Learned estimates of DFT results for possibly hypothetical materials:

We ran ML-r2SCAN+U+rVV10 shifted to the HSE06 gap on CuTeCl5 [C2] and found that its refractive index n (λ → ∞) is 2.24.
When C6MoZr6 [C2] is calculated with ML-r2SCAN meta-GGA, the average volume per atom is 13.4 Å3/atom.
When HgMg2O3 [C2/c] is calculated with ML-r2SCAN+rVV10 shifted to the HSE06 gap, the Abbe number is 16.3.
When Al3Er2 [P4/m] is calculated with ML-r2SCAN meta-GGA, the interband contribution to ε_2 at 1.25 eV is 28.9.
When ordered Cs0.5K0.5NO3 [C2/c] is calculated with ML-r2SCAN shifted to the HSE06 gap, the estimated optical absorption onset relative to E_g is 0.599 eV.
We ran ML-r2SCAN meta-GGA on ordered Cs0.25K0.75BaP [Pnma] and found that its highest phonon frequency ω_max is 247 cm⁻¹.
We ran ML-GGA-PBEsol on Cr4Gd11N20Th [P4] and found that its net spin moment is 0.579 μB/atom.
We ran ML-r2SCAN meta-GGA on CuS4VZr [Imma] and found that its phonon free energy F_ph(100 K) is 36.7 meV/atom.
We ran ML-r2SCAN+rVV10 on SrMgSb2 [P4/nmm] and found that its average volume per atom is 29.5 Å3/atom.
When Ba4MgIr3O12 [P2/c] is calculated with ML-r2SCAN meta-GGA, the density of states at the Fermi energy is 0.294 per eV per atom.
When Al5Ga2La10O30Sc3 [P2_12_12_1] is calculated with ML-r2SCAN meta-GGA, the estimated minimum direct band gap is 4.38 eV.
When As2LaTa [I4_1/amd] is calculated with ML-r2SCAN meta-GGA, the ρ_0λ product is 22.0 ×10⁻¹⁶ Ω m².